Values estimated by a neural network for materials that may not exist

At the ML-r²SCAN+rVV10 level, the 1L Sb2Te3/Fe(110) interface shows an unrelaxed work of separation W_sep of 2.26 J m⁻².